These calculated values have been blurred a little, so none is exact

Calculations on the V_O-C_O complex in monoclinic hafnium dioxide [P2₁/c, monoclinic] with approximate HSE06 hybrid DFT (remark: C_O–v_O(+8) may not be converged; the host may rearrange around C_O(+6); C_O(+6) may not be converged) yield an E_b (positive means attraction) for C_O (q = +6) + V_O (q = +2) -> (C_O-V_O) (q = +8) of -2.3 eV.